Surrogate-model predictions for possibly hypothetical materials (not first-principles results):

tetragonal Ni9AlZn2 (P4/mmm, tetragonal) by ML-r2SCAN => magnetisation μ_0M 0.340 T